Q: What does ML-DFT (r2SCAN) give for melt-quenched amorphous 49.7BaO–18.3Al2O3–32HfO2 (mol%) (remark: a learned potential made the glass)?
A: The static dielectric constant is 13.2.

Q: What does ML-DFT (r2SCAN) give for amorphous Cu79Bi16Nb5 oxide (remark: a learned potential made the glass)?
A: The static dielectric constant is 17.5.

Q: What does ML-DFT (r2SCAN) give for melt-quenched amorphous 89.5ZrO2–10.5Nb2O5 (mol%) (remark: a learned potential made the glass)?
A: The static dielectric constant is 24.3.

Task: estimate the ML-DFT (r2SCAN) result for melt-quenched amorphous 48.4SiO2–46.3MgO–5.3Na2O (mol%) (remark: a learned potential made the glass).
Answer: static dielectric constant 6.95